A fitted model's guesses for real and hypothetical materials:

amorphous Si44Al37Zr19 oxide
functional: ML-r2SCAN with HSE06's shift
remark: a learned potential made the glass; this method failed a lab check
estimated Tauc band gap: 5.71 eV

Sr3Y3ScS8 [R-3m]
functional: ML-r2SCAN
remark: without LO-TO splitting
highest Γ-point phonon frequency: 299 cm-1

Cs2ZnSbTe4 [C2/c]
functional: ML-r2SCAN+rVV10
formation enthalpy: -0.71 eV/atom

ScB2 on Si(110), with segregated As
functional: ML-r2SCAN
specific interfacial energy: 1.03 J/m^2

Zn2AlO2N [Cmc21], (110) surface
functional: ML-r2SCAN
surface formation energy: 1.53 J/m^2

largely disordered AgAl on an a-HfO2 substrate
functional: ML-r2SCAN
remark: a learned potential made the glass; this method failed a lab check
metal gate effective work function: 3.53 eV

Al0.1875Ga0.8125N/In0.0625Al0.625Ga0.3125N, coherently strained to (0001)-oriented GaN
functional: ML-HSE06+SOC
remark: this method failed a lab check
conduction band offset of the second layer with respect to the first layer: 0.31 eV

film of Pd5B2 on N-terminated diamond (001)
functional: ML-r2SCAN with HSE06 band edges
remark: this method failed a lab check
electron barrier height: 3.22 eV

ZnBe3Se4 [R3m], Zn_Se defect
functional: ML-r2SCAN with HSE06 band edges
remark: further charges may be stable
(0/-1) CTL above the VBM: 2.34 eV

cubic CdSe (110) contacted by orthorhombic ZrSi (001)
functional: ML-r2SCAN+rVV10 with HSE06 band edges
remark: this method failed a lab check
electron barrier height: -0.18 eV

a-GaGeSe (atomic ratio Ga:Ge:Se = 15:61:24)
functional: an ML model of a learned potential
mass density: 4.81 g/cm3

Sr2InAlS5 [Cmc21]
functional: ML-r2SCAN
compression modulus: 47.9 GPa

TlHf2(AsO4)3 [P-3m1]
functional: ML-r2SCAN
static dielectric constant ε_0: 15.1

La3HfIr3NO3 [Amm2]
functional: ML-r2SCAN
compression modulus: 156 GPa

amorphous Si65Mg19Al16 oxide
functional: an ML model of a learned potential
mass density: 2.39 g/cm3

Al0.875Ga0.125As0.875Sb0.125/GaP0.5Sb0.5, coherently strained to (001)-oriented Al0.0625Ga0.9375As
functional: ML-HSE06+SOC
remark: this method failed a lab check
valence band offset of the first layer with respect to the second layer: -0.65 eV